Mg3Zr3Ni4Pt8Cl6 (P4/mmm) by ML-DFT-r2SCAN -> position of the reflectivity dip 518 nm
Pd₂Os₃B₅ (C2) by ML-DFT-r2SCAN -> position of the reflectivity dip 526 nm
BiMgS (P2₁3) by ML-DFT-r2SCAN -> position of the reflectivity dip 514 nm
SrThSn₂As₂ (P4mm) by ML-r²SCAN+rVV10 -> position of the reflectivity dip 521 nm
Hf5ZrC4 (C2/m) by ML-DFT-r2SCAN -> position of the reflectivity dip 448 nm
LaIrGa₆ (P4/mmm) by ML-DFT-r2SCAN -> position of the reflectivity dip 556 nm
SrMgSn3 (I-4m2) by ML-DFT-r2SCAN -> position of the reflectivity dip 597 nm
V₆Ni₆Bi₃O₂₅ (Pmmm) by ML-r²SCAN+U -> position of the reflectivity dip 532 nm
Ta₄RhAl (F4̄3m) by ML-DFT-r2SCAN -> position of the reflectivity dip 560 nm
V2WMo (F-43m) by ML-DFT-r2SCAN -> position of the reflectivity dip 407 nm
ZrV₇In₄Co₃₆ (P4/mmm) by ML-DFT-r2SCAN -> position of the reflectivity dip 479 nm
Y₂PtS (R3̄m) by ML-r²SCAN+rVV10 -> position of the reflectivity dip 512 nm
HfScN₂ (P4/mmm) by ML-DFT-r2SCAN -> position of the reflectivity dip 453 nm
HfRuC (P6̄2m) by ML-DFT-r2SCAN -> position of the reflectivity dip 658 nm
Co3IrZn4 (P4/mmm) by ML-DFT-r2SCAN -> position of the reflectivity dip 478 nm
Gd₆Sn₂ON (Fm3̄m) by ML-DFT-r2SCAN -> position of the reflectivity dip 503 nm
Ca₂Zn₃ (Immm) by ML-DFT-r2SCAN -> position of the reflectivity dip 487 nm
Sr₄RuCu₃ (P6₃/mmc) by ML-DFT-r2SCAN -> position of the reflectivity dip 515 nm
SrZrAu2Si2 (P-3m1) by ML-DFT-r2SCAN -> position of the reflectivity dip 459 nm
BaPt₄Sn₁₂ (Im3̄) by ML-DFT-r2SCAN -> position of the reflectivity dip 656 nm
Zr₃AgRh₂Ga₃ (P6̄2m) by ML-DFT-r2SCAN -> position of the reflectivity dip 513 nm
ZrCoSi (Fd3̄m) by ML-DFT-r2SCAN -> position of the reflectivity dip 474 nm
Zr₅Pb₂B₈ (R32) by ML-DFT-r2SCAN -> position of the reflectivity dip 509 nm
La2Rh2Pd (Immm) by ML-DFT-r2SCAN -> position of the reflectivity dip 533 nm